Estimated by a model fitted to DFT

diamond cubic Si (Fd-3m), Au on Si's site next to Pd on Si's site; surrogate HSE06 (remark: shallow levels aren't counted); (+/0) level relative to the valence band maximum 0.33 eV
sphalerite ZnSe, Al–Nb defect pair (Al_Zn–Nb_Zn); ML-estimated HSE06; association energy for Al_Zn^+ + Nb_Zn^+ ⇌ (Al_Zn–Nb_Zn)^2+ (energy released on pairing) -0.24 eV